A fitted model's guesses (not simulated directly)

Ta₂Ni₃Rh₄ (C2/m) / ML-DFT-r2SCAN / reflectance (dip in reflectance): 56.5 %